* trigonal ScBaHO2 (P3221): ML-HSE06, on the structure from r2SCAN high-frequency dielectric constant ε∞ 3.9
* glassy La2O3-Al2O3-TiO2 (molar ratio 39.7:25.6:34.7): ML-r2SCAN with HSE06's shift (remark: a learned potential made the glass; this method failed a lab check) estimated optical gap E_opt from Tauc extrapolation 4.8 eV
* Sc(OH)3 (R-3), Sc migration by the vacancy mechanism, charge: 3, path: the easiest: ML-r2SCAN on a learned potential's paths barrier height for migration 2.1 eV
* glassy Se35Ge33Te32: ML-DFT (r2SCAN) (remark: a learned potential made the glass) DC dielectric constant 15
* junction between InxAl1−xN (x = 0.3125) and InxAl1−xN (x = 0.1875), (0001) orientation, at the in-plane lattice constant of Mg0.125Zn0.875O: ML-HSE06 + SOC (remark: this method failed a lab check) conduction band offset of In0.1875Al0.8125N with respect to In0.3125Al0.6875N 0.5 eV
* cubic LiCl (100) grown on rhombohedral La4Ti3O12 (10-14): ML-r2SCAN+rVV10 (remark: this method failed a lab check) W_sep 0.7 J m-2
* monoclinic calcium lanthanum hafnium nitride CaLa5Hf5N10 (C2/m), V(N)^{0} center, N-rich: ML-DFT (r2SCAN) formation enthalpy 4.1 eV
* tetragonal Al12NaNO23 (I4mm), temperature: 300: ML-DFT (r2SCAN) isotopically pure average lattice thermal conductivity at room temperature (r2SCAN, BTE) 8 W/mK